Machine-learning estimates, not calculations

4H-SiC in P6₃mc, #186, Sc_Si-Au_C by ML-estimated HSE06 (remark: shallow levels aren't counted) => transition level above valence band (+3/+2) 0 eV
alpha-Al₂O₃, V_Al-Br_O by ML-predicted HSE06 => binding energy (positive if they attract) (Br_O(+1) + v_Al(-2) → Br_O–v_Al(-1)) 3.3 eV
rutile GeO₂ in P4₂/mnm, #136, Mnᵢ diffusion, q = +3 by estimated r2SCAN => migration barrier 1.07 eV
tetragonal SnO in P4/nmm, #129, Mnᵢ diffusion, q = +1 by surrogate r2SCAN => migration barrier 0.73 eV
AlN, Zn_Al-K_Al by estimated HSE06 (remark: shallow levels aren't counted) => transition level above valence band (-1/-2) 2.11 eV
β-Ga₂O₃ in C2/m, #12, Mnᵢ diffusion, q = +4 by ML-estimated r2SCAN => migration barrier 1.42 eV
monoclinic HfO₂ in P2₁/c, #14, Y_Hf-Mn_Hf by ML-estimated HSE06 (remark: shallow levels aren't counted) => transition level above valence band (+2/+1) 0.2 eV
beta-Si₃N₄, Hᵢ-As_Si by ML-HSE06 => binding energy (positive if they attract) (Fermi level at mid-gap) 0.83 eV
ZnO, Fᵢ-Na_Zn by ML-predicted HSE06 => binding energy (positive if they attract) (Na_Zn(-1) + F_i(-1) → Na_Zn–F_i(-2)) 0.05 eV
hexagonal La₂O₃ in P3̄m1, #164, Zrᵢ diffusion, q = +4 by ML-estimated r2SCAN => migration barrier 1.7 eV
α-quartz SiO₂ in P3₂21, #154, Cuᵢ diffusion, q = 0 by surrogate r2SCAN => migration barrier 0.1 eV
hexagonal BN in P6₃/mmc, #194, Cuᵢ diffusion, q = +2 by ML-estimated HSE06 => migration barrier 0.27 eV
GaN, Gaᵢ-Cuᵢ by ML-HSE06 => binding energy (positive if they attract) (Cu_i(-1) + Ga_i(+1) → Cu_i–Ga_i(0)) 1.66 eV
ordered Hf₀.₅Zr₀.₅O₂ in Pc, #7, Ta_Hf-In_Hf, ordered mixed crystal by ML-HSE06 (remark: shallow levels aren't counted) => transition level below conduction band (-2/-4) 0.35 eV
c-In₂O₃, Si_In-Fe_In by surrogate HSE06 (remark: shallow levels aren't counted) => transition level above valence band (+1/0) 2.13 eV
InGaZnO₄ in P2/m, #10, Lu_In-Hf_In, ordered mixed crystal by ML-predicted HSE06 => binding energy (positive if they attract) (between neutral defects) 0.15 eV